Neural-network predictions for known or invented materials (not simulated directly)

According to ML-DFT-HSE06, triclinic Hf5H10N10Se2 [P-1] has an estimated energy band gap of 3.02 eV.
According to ML-DFT-HSE06, monoclinic CsNb2PS10 [Pc] has an estimated energy band gap of 2.47 eV.
At the ML-DFT-HSE06 level, Rb4SrCdTe4 [I222] shows an estimated energy band gap of 2.74 eV.
At the ML-DFT-HSE06 level, monoclinic C4H10Hg2O6P2 [P21/c] shows an estimated energy band gap of 4.59 eV.